1. monolayer BiOCl on ZrSiS: ML-r2SCAN+rVV10 work of separation without relaxation 0.23 J/m^2
2. monolayer Sb2Te3 on Ni(100): ML-r2SCAN+rVV10 work of separation without relaxation 2.68 J/m^2